Estimates, from a fitted model

Columns: ML-estimated out-of-plane lattice constant [Å]; ML-estimated formation enthalpy [eV/atom]; ML-estimated atomic volume [Å³ per atom]; ML-estimated total thermal conductivity [W/(cm K)]; ML-estimated rigidity modulus [GPa]
NbAl1.4Cu0.6 [P63/mmc] is 6.9 -0.44 15.3 0.256 99
Sn0.376In0.564Nb0.154B0.906 [P4/mmm] is 12.2 0.00 15.5 0.176 58
Na6MgSe4 [P63mc] is 7.0 -1.3 25 0.0182 14.4
Pr2PbAu2 [P4/mbm] is 4.33 -0.79 26 0.121 28.7
Ce2Mg0.84Pd2.16 [P4/mbm] is 4.39 -0.71 23 0.065 21.7
Ta3Ni2 [I4/mmm] is 8.7 -0.21 15.1 0.141 88
Sn5Rh3 [P-4n2] is 6.9 -0.50 19.3 0.146 54
CdCuP [P-62m] is 5.2 -0.18 16.6 0.0269 36.2
CsPrTe2 [R-3m] is 27.9 -1.6 41 0.0123 15.8
SiH6C2Se [P43212] is 8.9 -0.18 12.5 0.0290 5.2
AlSrF6 [R-3] is 9.5 -3.7 12.5 0.0307 26.5
NaSnSe2 [P-3m1] is 16.5 -0.79 25 0.0209 18.0
Ba1.89Sr1.11MgNb2O9 [P-3m1] is 7.8 -3.2 13.6 0.0189 78
Ca13Si10H12S34F10 [R-3] is 10.0 -1.7 19.1 0.0163 19.1
ScGaMo [P-6m2] is 5.4 -0.45 17.4 0.179 65
Li3WO4F [P4/nmm] is 6.1 -2.6 11.1 0.0230 36.1
SrCu0.5Ni0.5P [P63/mmc] is 11.0 -0.9 21 0.179 43.9
LiScGe [P-62m] is 4.07 -0.78 17.5 0.0436 58
NdAgGe [P63/mmc] is 6.3 -0.68 22 0.0201 45.8
YbV2O4 [I41/amd] is 9.3 -2.9 11.2 0.062 71
Ce2Co5C3 [P4/mbm] is 5.5 -0.36 12.2 0.062 73
Ti0.7Zr0.3SiO4 [I41/amd] is 6.2 -3.3 10.4 0.076 101
LaPd5Sn [P63/mmc] is 9.7 -0.72 18.0 0.246 45.6
Ba2Al2CoO6 [R-3m] is 12.5 -3.0 14.8 0.0238 45.0